Ge0.875Sn0.125/In0.6875Ga0.3125P on InP(001)
functional: ML-HSE06 + SOC
remark: this method failed a lab check
electron barrier from the first layer into the second: 0.3 eV

La3YP4 (I-43m)
functional: ML-r²SCAN
bulk modulus: 77 GPa

P-31c Ti3O(0001) on P-4m2 AlInAs2(100) [zincblende (110)]
functional: ML-r2SCAN+rVV10 with HSE06 band edges
remark: this method failed a lab check
electron barrier: 0.4 eV

Cr₂Ag₂O₇ (I4̄m2, No. 119)
functional: ML-r²SCAN
electronic permittivity: 5.6